{"compound": "monoclinic C10H6O4", "space_group": "P21/c", "system": "temp. 300 K", "method": "ML-r²SCAN", "phonon thermal conductivity of the isotopically pure crystal [W/mK]": 2.17}
{"compound": "tetragonal CdGe3MoO10", "space_group": "P4/mbm", "system": "temp. 300 K", "method": "ML-r²SCAN", "phonon thermal conductivity of the isotopically pure crystal [W/mK]": 3.8}
{"compound": "CaS2MnO6", "space_group": "P-4", "system": "at 300 K", "method": "ML-r2SCAN+U", "phonon thermal conductivity of the isotopically pure crystal [W/mK]": 1.24}
{"compound": "rhombohedral Ca4ZnS5", "space_group": "R-3m", "system": "temperature: 300", "method": "ML-r²SCAN", "mean κ_lat at 300 K with no phonon–isotope scattering (r2SCAN phonon BTE) [W/mK]": 2.14}